Estimates, from a fitted model

# ML-estimated Debye temperature [K]; ML-estimated bulk modulus [GPa]; ML-estimated shear modulus [GPa]
CaC0.75Ge0.25N2 = 405 75 25.2
VSc2Te4 = 223 46.0 28.1
CoIn3Nb2Y = 296 110 54
Ti9.4Sc0.6Ge7 = 472 136 87
YPtSr = 187 54 19.5
LaSi3Mn = 397 98 64
Rh3Ni4 (I4/mmm) = 451 221 101
Rh0.88Pt0.2Ge = 316 171 69